Within ML-r²SCAN, spinel mercury thiochromite is found to have a cohesive energy of 3.62 eV/atom.
Fe7Co6 (R-3m, rhombohedral) was studied in ML-r²SCAN, where its d(log moment)/d(log volume) equals 0.47.
Pt3IrHf2 (P63/mmc, hexagonal) was studied in ML-r²SCAN, where its spin polarisation of the current equals 8 %.
Bi5La3O12 (I-43m, cubic) was studied in ML-r2SCAN shifted to the HSE06 gap, where its ideal solar cell efficiency for a 0.5 μm thick absorber with direct absorption only equals 0.1 %.